Machine-learning estimates, not calculations

half-Heusler DyNiSb(100)/trirutile zinc antimonate (100)
functional: surrogate r²SCAN+rVV10
work of separation W_sep: 2.53 J/m2

Pm-3m VIr3(100) on Pm-3m LaZn(110)
functional: surrogate r²SCAN+rVV10
work of separation W_sep: 4.12 J/m2

fcc silver(111)/cubic NiMnSb(110)
functional: surrogate r²SCAN+rVV10
work of separation W_sep: 1.89 J/m2

hexagonal Pt2B(0001)/corundum-type Mg4Nb2O9(0001)
functional: surrogate r²SCAN+rVV10
remark: this method failed a lab check: work of separation
work of separation W_sep: 1 J/m2